hexagonal Sr3AlP3 (P63/m, No. 176), P self-interstitial (P_i); ML-HSE06 (remark: further charges may be stable); charge-state transition level (-/0) referenced to the VBM: 1.02 eV
cubic LiCaIrH6 (F-43m, No. 216), Li self-interstitial (Li_i); ML-r²SCAN with HSE06 band edges (remark: further charges may be stable); charge-state transition level (-/0) referenced to the VBM: 4.38 eV
Ag2MgSiSe3S (Cm), N on S's site; ML-DD-RSH-CAM (remark: further charges may be stable); charge-state transition level (-/0) referenced to the VBM: 0.46 eV
Bi2ZnS4 (Fm-3m), Pb on Bi's site; ML-r²SCAN+rVV10 with HSE06 band edges (remark: further charges may be stable); charge-state transition level (-/0) referenced to the VBM: 0.18 eV
MgGeO3 (Cmcm), Se on O's site; ML-r²SCAN with HSE06 band edges (remark: further charges may be stable); charge-state transition level (-/0) referenced to the VBM: 4.80 eV
monoclinic CuBeGaSe3 (Cm, No. 8), Mg-for-Ga substitution (Mg_Ga); ML-r²SCAN with HSE06 band edges (remark: further charges may be stable); charge-state transition level (-/0) referenced to the VBM: 0.10 eV
HfO2 (Pnma), Nb on Hf's site; ML-r²SCAN with HSE06 band edges (remark: further charges may be stable); charge-state transition level (-/0) referenced to the VBM: 4.15 eV
LiAsSe2 (Cc), Ge on As's site; ML-HSE06 (remark: further charges may be stable); charge-state transition level (-/0) referenced to the VBM: 0.62 eV
Na3AgO2 (Ibam), interstitial H; ML-r²SCAN with HSE06 band edges (remark: further charges may be stable); charge-state transition level (-/0) referenced to the VBM: 1.90 eV
tetragonal SrClF (P4/nmm, No. 129), vacant Cl site (Vac_Cl); ML-r²SCAN with HSE06 band edges (remark: further charges may be stable); charge-state transition level (-/0) referenced to the VBM: 6.61 eV
orthorhombic NaOH (Pbcm, No. 57), antisite H on the Na sublattice (H_Na); ML-r²SCAN with HSE06 band edges (remark: further charges may be stable); charge-state transition level (-/0) referenced to the VBM: 5.48 eV
orthorhombic Sr2MgMoN4 (Pmmn, No. 59), vacant N site (Vac_N); ML-HSE06 (remark: further charges may be stable); charge-state transition level (-/0) referenced to the VBM: 2.84 eV
In4Ga2O9 (R-3c), Cr on Ga's site; ML-DD-RSH-CAM (remark: further charges may be stable); charge-state transition level (-/0) referenced to the VBM: 4.32 eV
K4Cu2Te2S (P-1), Te vacancy; ML-r²SCAN with HSE06 band edges (remark: further charges may be stable); charge-state transition level (-/0) referenced to the VBM: 2.13 eV
hexagonal Ga2S3 (P61, No. 169), vanadium-for-Ga substitution; ML-r²SCAN with HSE06 band edges (remark: further charges may be stable); charge-state transition level (-/0) referenced to the VBM: 2.24 eV
monoclinic LiErO2 (C2/c, No. 15), vacant O site (Vac_O); ML-DD-RSH-CAM (remark: further charges may be stable; 4f levels left out); charge-state transition level (-/0) referenced to the VBM: 7.07 eV
hexagonal ScAl3C3 (P63/mmc, No. 194), Cr-for-Sc substitution (Cr_Sc); ML-DD-RSH-CAM (remark: further charges may be stable); charge-state transition level (-/0) referenced to the VBM: 0.48 eV
Ga8As7P (F-43m), C on P's site; ML-r²SCAN with HSE06 band edges (remark: further charges may be stable); charge-state transition level (-/0) referenced to the VBM: 0.02 eV
orthorhombic YCoO3 (Pnma, No. 62), Ca-for-O substitution (Ca_O); ML-r²SCAN with HSE06 band edges (remark: further charges may be stable); charge-state transition level (-/0) referenced to the VBM: 2.59 eV
Cu2BeSiSe4 (I-42m), N on Se's site; ML-HSE06 (remark: further charges may be stable); charge-state transition level (-/0) referenced to the VBM: 0.13 eV
monoclinic Gd2ZnCd3Ga6O16 (Pc, No. 7), Sb-for-O substitution (Sb_O); ML-r²SCAN with HSE06 band edges (remark: further charges may be stable); charge-state transition level (-/0) referenced to the VBM: 2.88 eV
triclinic LaGeH2N2 (P1, No. 1), antisite N on the H sublattice (N_H); ML-HSE06 (remark: further charges may be stable); charge-state transition level (-/0) referenced to the VBM: 2.00 eV
orthorhombic K3NbSe4 (Pnma, No. 62), W-for-Nb substitution (W_Nb); ML-HSE06 (remark: further charges may be stable); charge-state transition level (-/0) referenced to the VBM: 2.47 eV
Sc2Zr2O7 (Amm2), Y on Sc's site; ML-HSE06 (remark: further charges may be stable); charge-state transition level (-/0) referenced to the VBM: 4.80 eV